Rough figures, taken from calculations and perturbed at random.

In the approximate r2SCAN+rVV10 description of tetragonal Ba$_2$HfS$_4$ (001) with a WC-type MoP (10$\bar{1}$0) overlayer (remark: this method failed a lab check: work of separation), the work of separation is about 0.87 J/m2.
Checked the approximate r2SCAN+rVV10 work of separation for tetragonal CuAl$_2$ (110) with a cubic ZrRu (110) overlayer and got 3.65 J/m2.
We report the approximate r2SCAN+rVV10 work of separation for P-3m1 SrMg2Sb2(0001) on P42/mnm NiF2(101) as 0.91 J/m2.
The approximate r2SCAN+rVV10 prediction for the work of separation of hexagonal CdS (11$\bar{2}$0) with a tetragonal CaMoO$_4$ (112) overlayer is about 0.81 J/m2.
Density functional theory with approximate r2SCAN+rVV10 puts the work of separation for Pt(001) on NaCl(001) (rock salt structure) (remark: this method failed a lab check: a work of adhesion's change between two substrates) at about 1.1 J/m2.
Note on Cr(110) on Ta-ended TaN(0001) (ε-TaN structure): work of separation with approximate r2SCAN+rVV10 is about 5.53 J/m2.
What does approximate r2SCAN+rVV10 give for the work of separation of orthorhombic NiSi (001) with a fcc Co (110) overlayer? 3.98 J/m2.
For orthorhombic SnS (100) with an orthorhombic LaYO$_3$ (100) overlayer, the work of separation at the approximate r2SCAN+rVV10 level of theory is about 0.51 J/m2.
Property: work of separation; system: orthorhombic Si$_2$N$_2$O (100) with a monoclinic TaTe$_2$ (20$\bar{1}$) overlayer (remark: this method failed a lab check: work of separation); approximate r2SCAN+rVV10 value: about 0.91 J/m2.
